Estimates, from a fitted model

For each compound: ML-estimated bulk modulus [GPa]; ML-estimated thermal conductivity [W/mK]; ML-estimated average atomic volume [Å³]
Lu$_2$Ti$_2$Se$_7$ | 52 0.90 23
In$_{0.539}$Nb$_{2.8}$V$_{0.2}$Te$_4$ | 74 1.42 25
Hf$_{0.7}$Zr$_{0.3}$C | 234 32.5 12.8
Li$_{24}$Si$_{136}$ | 86 10.3 18.3
PrNi1.8As0.02P1.98 | 115 18.0 15.1
RbMnS$_4$ | 18.1 1.45 26
Tm$_2$Zr$_2$O$_7$ (No. 227) | 170 1.87 12.9
Sr(FeN$_3$)$_4$ | 76 7.2 12.4